Estimates, from a fitted model

# ML-estimated melting point T_m [kelvin]
Fm-3m EuF6K3: 1200
Cs3EuBe2Cl10: 820
Lu26Co8In9 intermetallic: 1300
Yb5Tl3 intermetallic: 1200
CuS2Br6: 410
KSb13 (potassium antimonide): 670
Be13Ca intermetallic: 1700
ScBr3 (scandium bromide) (R-3): 1000
K2GdCl5 (potassium gadolinium chloride): 900
K7CaFe3F15 (potassium calcium iron fluoride): 1100
KLiF2 (potassium lithium fluoride): 1000
Tl2W(AsSe3)2: 750
C2/m Bi2Rh3S1.99O0.01: 1200
Te0.9Se0.1: 670
R-3 AgBi(PPd3)2: 1200
Rb3TbCl6 (rubidium terbium chloride): 1100